Approximate values from a learned model (not simulated directly):

We ran ML-HSE06+SOC on InAsSb (Sb fraction 0.5)/In0.1875Al0.8125As0.6875Sb0.3125, coherently strained to (001)-oriented In0.125Al0.875Sb (remark: this method failed a lab check) and found that its hole barrier from the first layer into the second is 0.29 eV.

When Fe2O(CN2) in Pccn is calculated with ML-r2SCAN, the static permittivity is 12.7.

When a HfO2(11-1) [P21/c]/BaAl2Te4(100) [P4/nbm] junction is calculated with ML-r2SCAN+rVV10 with HSE06 band edges, the valence offset (film less substrate) is -2.40 eV.

When Zn0.3125Mg0.6875S0.9375Te0.0625/Cd0.3125Mg0.6875S0.3125Se0.6875, coherently strained to (001)-oriented In0.625Al0.375As is calculated with ML-HSE06+SOC (remark: this method failed a lab check), the hole barrier from the first layer into the second is 0.22 eV.

When Ag2Al in Pcc2 is calculated with ML-r2SCAN, the predicted band gap is 0.00 eV.

We ran ML-r2SCAN on Rb2UO4 in Pbam and found that its bulk modulus is 55 GPa.

When Fm-3m SrF2(110) on I4/mcm Fe2B(001) is calculated with ML-r2SCAN+rVV10 (remark: this method failed a lab check), the work of separation is 0.79 J/m².

When Sr3Ti3Ga2Sb6O27 in C2/c is calculated with ML-HSE06, the predicted band gap is 4.18 eV.

When a-As28Sb7Se65 is calculated with ML-r2SCAN (remark: a learned potential made the glass), the static dielectric constant is 13.0.

When NbTi3N4 in Pm-3m is calculated with ML-PBEsol, the phonon-limited resistivity at 300 K is 18.2 μΩ cm.

We ran ML-r2SCAN on CaMg2(OH)6·2H2O in P21/c and found that its hole mass is 10.7 m_e.

We ran ML-r2SCAN on RhPrC2 in Fm-3m and found that its bulk modulus is 173 GPa.

When Co16Zn3Nb2Ta15 in P-1 is calculated with ML-r2SCAN, the predicted band gap is 0.00 eV.

When CsB4CN3 in P63/mmc is calculated with ML-r2SCAN, the shear modulus is 53 GPa.

When Hg3Se2Br2 in C2/m is calculated with ML-HSE06+D3, the energy of formation is -0.41 eV/atom.

We ran ML-r2SCAN on a-Fe69Sc8Si14Te9 (remark: a learned potential made the glass) and found that its static dielectric constant is 14.5.

When amorphous Ga84Sn8Zn8 oxide is calculated with ML-r2SCAN (remark: a learned potential made the glass), the static dielectric constant is 11.7.

We ran ML-r2SCAN, quasi-harmonic to first order on Pt3AlHf2 in P4/mbm and found that its mean linear thermal expansion at 300 K by r2SCAN is 8.5 10⁻⁶/K.

We ran ML-r2SCAN on the (10-1) surface of SrO2 in C2/c and found that its ionization energy is 4.83 eV.

When bilayer CrBr3 is calculated with ML-r2SCAN+rVV10 (remark: this method failed a lab check), the work of separation is 0.202 J/m².

When the (116) surface of In3AgP2S2 in P-4m2 (from the bulk band edges) is calculated with ML-HSE06, the ionization energy is 5.82 eV.

We ran ML-r2SCAN on the (130) surface of CHf2N4 in Cmcm and found that its ionization energy is 4.85 eV.

We ran ML-r2SCAN+U on the Pb_Cr–Cr_Pb double antisite in lead(II) chromate in Cmcm (charge: 0) and found that its energy to exchange two nearby atoms is 3.68 eV.

We ran ML-r2SCAN on AgY6Te5 in C2/m and found that its shear modulus is 31.6 GPa.

When Rh(111)/single-layer MoTe2 is calculated with ML-r2SCAN+rVV10, the unrelaxed work of separation is 1.68 J/m².

We ran ML-r2SCAN+rVV10 on amorphous In66Si20Ga7Te7 oxide (remark: a learned potential made the glass) and found that its Young's modulus is 93 GPa.

We ran ML-r2SCAN on Rh15Ag3Fe39S in R-3m and found that its shear modulus is 65 GPa.

We ran ML-r2SCAN+U+rVV10 on URb2Br2Cl4 in C2/m and found that its energy of formation is -2.10 eV/atom.

When Ti4Hf6S5N10 in P1 is calculated with ML-HSE06, the electronic permittivity is 8.4.

When the MgCu3Cl2(OH)6 bilayer is calculated with ML-r2SCAN+rVV10 (remark: this method failed a lab check), the work of separation is 0.740 J/m².

We ran ML-r2SCAN with HSE06 band edges on the MoB/O-terminated diamond(001) contact (remark: this method failed a lab check) and found that its electron barrier is 3.38 eV.

When the (101) surface of Fe3Zn4Mn in P-4 is calculated with ML-r2SCAN, the surface energy is 1.64 J/m2.